{"compound": "MnSi3", "space_group": "P21/m", "method": "ML-r2SCAN meta-GGA", "predicted E_gap [eV]": 0.00}
{"compound": "Tl₂SiS₃", "space_group": "P1̄, triclinic", "system": "substitutional Ge on the Tl site", "method": "ML-HSE06 hybrid DFT", "remark": "further charges may be stable", "transition level ε(0/-) measured from the VBM [eV]": 1.76}
{"compound": "amorphous Si78Ti11Al11 oxide", "method": "ML-r2SCAN meta-GGA", "remark": "a learned potential made the glass", "form. energy [eV atom⁻¹]": -2.95}
{"compound": "ScTaGe2", "space_group": "R-3m", "method": "ML-r2SCAN meta-GGA", "modulus of elasticity in shear [GPa]": 58}
{"compound": "Cd3CuO4", "space_group": "P-4b2", "method": "ML-r2SCAN meta-GGA", "B0 [GPa]": 121}
{"compound": "YIn2Te4", "space_group": "R-3m", "method": "ML-r2SCAN+rVV10", "formation energy from the elements [eV atom⁻¹]": -0.77}
{"compound": "ZnCd3", "space_group": "Pm-3m", "method": "ML-r2SCAN meta-GGA", "predicted E_gap [eV]": 0.00}
{"compound": "Zr2Cr", "space_group": "I4/mmm", "method": "ML-r2SCAN meta-GGA", "mean linear CTE at 300 K [×10⁻⁶ K⁻¹]": 8.8}
{"compound": "HfC(100) [Fm3̄m]/PtO₂(010) [Pnnm] stack", "method": "ML-r2SCAN+rVV10", "remark": "this method failed a lab check", "work per unit area to separate the interface into two free surfaces [J/m^2]": 2.56}
{"compound": "HfCu₂K₂Te₄", "space_group": "P4₂/mcm, tetragonal", "system": "H interstitial", "method": "an ML model of the study of a defect (r2SCAN, against HSE06's band edges, with one trapped carrier's self-interaction removed)", "remark": "further charges may be stable", "E_f(defect) at EF = (EV + EC)/2 for the most favorable chemical potentials [eV]": 1.76}
{"compound": "solid solution of cobalt in rhodium at a temperature of 900 K", "method": "ML-r2SCAN meta-GGA", "ΔG_seg (bulk → GB) [eV]": -0.18}
{"compound": "YRh₂ on top of AlGaSb₂(110)", "method": "ML-r2SCAN meta-GGA", "interfacial energy [J/m^2]": 0.12}
{"compound": "Mg₃Sr₂F₁₀", "space_group": "C2/m, monoclinic", "system": "temperature: 300", "method": "ML-r2SCAN meta-GGA", "isotropic average of the lattice thermal conductivity tensor at 300 K without isotopic disorder (phonon Boltzmann equation, r2SCAN meta-GGA) [W/(m K)]": 1.68}
{"compound": "a-HfO₂ with a Sr₃In overlayer", "method": "ML-r2SCAN meta-GGA", "remark": "a learned potential made the glass; this method failed a lab check", "metal gate effective work function [eV]": 3.21}
{"compound": "HgAg₂GeS₄", "space_group": "I4̄2m, tetragonal", "system": "(101)-oriented surface, from the bulk band edges", "method": "ML-r2SCAN meta-GGA", "ionization potential (IP) [eV]": 5.64}
{"compound": "SnAg₂Te₂Se", "space_group": "Cmc2₁, orthorhombic", "system": "Ag vacancy", "method": "ML-r2SCAN+rVV10 with HSE06 band edges", "remark": "further charges may be stable", "transition level ε(0/-) measured from the VBM [eV]": 0.06}
{"compound": "SrLa₂ScAs₂Au₁₀", "space_group": "R3̄m, rhombohedral", "method": "ML-r2SCAN meta-GGA", "modulus of elasticity in shear [GPa]": 24.6}
{"compound": "AuSn₄(110) [Ccce]/ZnAl₂Te₄(100) [I4̄] stack", "method": "ML-r2SCAN+rVV10", "remark": "this method failed a lab check", "work per unit area to separate the interface into two free surfaces [J/m^2]": 0.44}
{"compound": "ordered Ge₀.₁₂₅Si₀.₈₇₅", "space_group": "P4̄3m, cubic", "system": "Sn interstitial", "method": "an ML model of the study of a defect (r2SCAN, against HSE06's band edges)", "remark": "further charges may be stable", "E_f(defect) at EF = (EV + EC)/2 for the most favorable chemical potentials [eV]": 3.98}
{"compound": "NdTbGaAlO6", "space_group": "P-1", "method": "ML-r2SCAN meta-GGA", "valence-band hole effective mass [m_0]": 2.56}
{"compound": "Ti₂Al₃CuEr₃", "space_group": "P6̄2m, hexagonal", "method": "ML-DFT (PBEsol)", "remark": "4f levels left out", "predicted E_gap [eV]": 0.00}
{"compound": "MgCd3S4", "space_group": "P-43m", "system": "Gd on Cd's site, in the growth that favours it most", "method": "ML-r2SCAN+rVV10 with HSE06 band edges", "remark": "further charges may be stable", "formation energy (EF = Eg/2) [eV]": 0.33}
{"compound": "IrAlCa₁₀S₆O₆", "space_group": "P3m1, trigonal", "method": "ML-r2SCAN meta-GGA", "B0 [GPa]": 81}
{"compound": "Zr₃ScC₃F₂", "space_group": "P2/c, monoclinic", "system": "(121)-oriented surface", "method": "ML-r2SCAN meta-GGA", "vacuum work function [eV]": 3.12}